SrZr(AsO4)2 (P-3) by ML-r²SCAN -> elastic constant (C33) 78 GPa